Calculated results with some random noise added

We ran approximate HSE on the C_O–Zr_Hf center in baddeleyite-type HfO₂ and found that its Eb ((C_O–Zr_Hf)•••• formed from C_O•••• + Zr_Hf×, energy cost of separating the pair) is 0.12 eV.